Crystal	Space group	Method	Valence-band spin-splitting strength αv [eV Å]
rhombohedral PuPbBr6	R-3	ML-r2SCAN with spin–orbit coupling	0.0000
monoclinic TaON (tantalum oxynitride)	P2_1/m	ML-r2SCAN with spin–orbit coupling	0.0000